Values estimated by a neural network for known or invented materials

## amorphous Nb50Si36Ba14 oxide
ML-r2SCAN+rVV10 results
remark: a learned potential made the glass
density: 3.84 g/cm³

## amorphous Sn45In33Zn15Ga7 oxide
ML-r2SCAN meta-GGA results
remark: a learned potential made the glass
static dielectric constant: 15.1

## SrLa2InN (P4/mmm)
ML-r2SCAN+rVV10 results
shear modulus: 41.7 GPa

## P-3m1 SnS2(0001) on R-3m KLaO2(10-14)
ML-r2SCAN+rVV10 results
remark: this method failed a lab check
work of separation: 0.35 J/m²

## Ba2 Co1 O5 Y1 (No. 4)
ML-r2SCAN+U results
shear modulus: 36.0 GPa

## Y9Zn2Sn6Pd8 (Pmma)
ML-r2SCAN meta-GGA results
estimated band gap: 0.00 eV

## Ru-doped hcp-Co at 650 K
ML-r2SCAN meta-GGA results
free energy of segregation to grain boundaries: -0.20 eV

## Mg14 Ni1 O16 V1 (No. 47)
ML-HSE06 hybrid DFT results
estimated band gap: 2.85 eV

## Al1 Hf2 W1(100) surface (No. 63)
ML-r2SCAN meta-GGA results
work function: 3.85 eV

## Al2 Ge1 O1 (No. 122)
ML-r2SCAN meta-GGA results
electronic permittivity by r2SCAN: 11.8

## amorphous AlInHfOxNy (Al:In:Hf = 73:20:7, O:N = 75:25)
ML-r2SCAN+rVV10 results
remark: a learned potential made the glass
formation energy: -2.47 eV/atom

## La1 Na3 O3(112̄0) surface (No. 162), from the bulk band edges
ML-r2SCAN+rVV10 results
ionization potential: 3.73 eV

## interface of Al₀.₀₆₂₅Ga₀.₉₃₇₅As₀.₂₅Sb₀.₇₅ with Al₀.₅In₀.₅As grown on AlAs₀.₃₁₂₅Sb₀.₆₈₇₅(001)
ML-HSE06 with spin–orbit coupling results
remark: this method failed a lab check
hole barrier from the first layer into the second: 0.69 eV

## Br3 F1 K2 Mg1 (No. 160)
ML-HSE06 hybrid DFT results
estimated band gap: 5.37 eV

## Au4 Hf1 Pd2 (No. 12)
ML-r2SCAN meta-GGA results
plasma frequency: 4.27 eV

## CuPd(110) on Ti-ended Ti2GaC(0001) (211 MAX structure)
ML-r2SCAN+rVV10 results
remark: this method failed a lab check
work of separation: 4.88 J/m²